Rough figures, taken from calculations and perturbed at random.

Using approximate r2SCAN meta-GGA, we find that the metastable transition level above valence band (+5/+4) for a Ga–N defect pair (Ga_Hf–N_O) in ordered Hf0.5Zr0.5O2 (Pc, ordered alloy) (remark: Ga_Hf–N_O(+4) has rearranged away from the named sites) is -0.81 eV.
Turning to a W–vacancy defect pair (W_Hf–Vac_Hf) in ordered Hf0.5Zr0.5O2 (Pc, ordered alloy) (remark: the host may rearrange around W_Hf–v_Hf(+1); W_Hf–v_Hf can rearrange into a lower defect; a level of W_Hf–v_Hf may be missing), the approximate r2SCAN meta-GGA metastable transition level above valence band (+1/0) amounts to 0.38 eV.
The approximate r2SCAN meta-GGA result for the metastable transition level above valence band (0/-1) of a F–Y defect pair (F_O–Y_Hf) in zircon-type hafnium(IV) silicate is about 6.0 eV.
For a C–Ca defect pair (C_O–Ca_Al) in corundum (aluminum(III) oxide), the approximate r2SCAN meta-GGA metastable transition level above valence band (0/-1) is 2.44 eV.
According to approximate r2SCAN meta-GGA, the metastable transition level above valence band (-1/-2) for an Al–Ge defect pair (Al_Y–Ge_Y) in cubic yttrium sesquioxide (Ia-3) equals about 4.84 eV.
